Compound	Space group	Case	Theory	Remark	Result
CoGa3O6	P2_1/m	-	ML-r2SCAN	-	hole eff. mass 8 m₀
Ti with Tc in solid solution (600 K)	-	-	ML-r2SCAN	-	grain-boundary segregation free energy ΔG_seg -0.4 eV
a-Hf–Al–Si–Zr–O–N (13.5 at.% Hf, 11.3 at.% Al, 6.9 at.% Si, 4.7 at.% Zr, 56.6 at.% O and 7 at.% N)	-	-	ML-r2SCAN+rVV10	a learned potential made the glass	energy of formation -3.2 eV/atom
RbHg5Cl11	C2/m	Rb vacancy (Va_Rb) diffusion, ion charge: 1, path: the easiest	ML-r2SCAN+rVV10 on a learned potential's paths	-	E_mig 1.3 eV
film of I-42d AgAlS2 (101) on I4/mmm Ba2ZnN2 (001)	-	-	ML-r2SCAN+rVV10	this method failed a lab check	work of separation 1.0 J/m2
Ba2Ca4Be2CdHg3Se12	P-1	-	ML-r2SCAN	-	heat of formation -1.4 eV/atom
SbCu4	Cmmm	-	ML-r2SCAN, quasi-harmonic to first order	-	α_V/3 at 300 K (r2SCAN) 21 ppm/°C
Li18Mn2As2SeN8	P-1	vacant Li site (VLi), Δμ at the growth limit of lowest defect ΔH_f	ML-r2SCAN with HSE06 band edges	further charges may be stable	defect formation energy E^f for a mid-gap Fermi level 0.7 eV
Li3LaAs2	R-3m	-	ML-HSE06 with spin-orbit coupling where it matters, over all directions	-	electron band mass 0.4 m₀
Pd with Br in solid solution (600 K)	-	-	ML-r2SCAN	-	grain-boundary segregation free energy ΔG_seg -0.8 eV
amorphous Si8Ge12Se60Te20	-	-	ML-r2SCAN+D3	a learned potential made the glass	ΔE_f -0.1 eV/atom
Be3Al2F12	R-3c	-	ML-r2SCAN	-	electron band mass 0.6 m₀